Estimates for ideal, clean interfaces

formula & method & remark & ideal work of separation [J m⁻²] \\
\hline
tetragonal NbP(103)/trigonal AgScSe2(10-10) stack & estimated r²SCAN+rVV10 & this method failed a lab check: work of separation & 0.9 \\
rhombohedral Al2O3(11-23)/cubic Si(110) stack & estimated r²SCAN+rVV10 & - & 1.2 \\
cubic YPt3(111)/tetragonal PbClF(001) stack & estimated r²SCAN+rVV10 & this method failed a lab check: work of separation & 0.8 \\
orthorhombic ScGe(111)/tetragonal BaAl2Te4(100) stack & estimated r²SCAN+rVV10 & this method failed a lab check: work of separation & 0.5 \\
Pm-3m NiAl(110) on P6/mmm ThIr5(11-21) & estimated r²SCAN+rVV10 & - & 4 \\
HfN(110) covered by CoAl(110) & estimated r²SCAN+rVV10 & this method has passed no lab check, and failed one on pairs that react & 3.5 \\
orthorhombic ScSi(111)/cubic Pd16S7(110) stack & estimated r²SCAN+rVV10 & - & 3.3 \\
tetragonal ScVO4(100)/trigonal AgScSe2(10-10) stack & estimated r²SCAN+rVV10 & - & 0.4 \\